Estimates for ideal, clean interfaces

Hf(10-11) (P63/mmc)/ThN(111) (Fm-3m) | ML-predicted r2SCAN+rVV10 | interfacial work of separation 3.41 J/m2
P4/nmm ZrS(001) on Im-3m V(100) | ML-predicted r2SCAN+rVV10 | interfacial work of separation 2.48 J/m2
Ba3MgNb2O9(11-20) (P-3m1)/Ca3WO6(10-1) (P21/c) | ML-predicted r2SCAN+rVV10 | interfacial work of separation 1.69 J/m2
SnS2(0001) (P-3m1)/TlCl(110) (Pm-3m) | ML-predicted r2SCAN+rVV10 | interfacial work of separation 0.32 J/m2
Hf3Ge(110) (P42/n)/Ru4Si3(001) (Pnma) | ML-predicted r2SCAN+rVV10 | interfacial work of separation 4.85 J/m2
MnAs(10-10) (P63/mmc)/SrTiO3(100) (Pm-3m) | ML-predicted r2SCAN+rVV10 (remark: this method failed a lab check: work of separation) | interfacial work of separation 0.67 J/m2
Pm-3m CoAl(110) on P63/mmc PtSn(10-11) | ML-predicted r2SCAN+rVV10 | interfacial work of separation 2.84 J/m2
I4/mmm In(101) on P4/mmm Ba2Nb5O9(001) | ML-predicted r2SCAN+rVV10 | interfacial work of separation 0.96 J/m2
YSb(100) (Fm-3m)/Ca4Bi2O(001) (I4/mmm) | ML-predicted r2SCAN+rVV10 (remark: this method failed a lab check: work of separation) | interfacial work of separation 0.48 J/m2
P21/c MoO2(10-1) on Fdd2 PtF4(010) | ML-predicted r2SCAN+rVV10 (remark: this method failed a lab check: work of separation) | interfacial work of separation 1.09 J/m2
RhF3(01-12) (R-3c)/MgB9N(0001) (R-3m) | ML-predicted r2SCAN+rVV10 | interfacial work of separation 2.73 J/m2
P4/nmm LaCuOSe(100) on F-43m InP(100) | ML-predicted r2SCAN+rVV10 | interfacial work of separation 0.94 J/m2